Surrogate-model predictions

Sb2Te (0001) on CaCN2 (01-12) by estimated r2SCAN+rVV10 (remark: this method failed a lab check: work of separation) → work of separation 0.29 J m-2